Surrogate-model predictions

Substitutional copper on the hafnium sublattice paired with an yttrium atom occupying a hafnium site in monoclinic HfO2 was studied in surrogate HSE06, where its binding energy for E_F pinned at the host's own trapped hole's level equals 0.84 eV.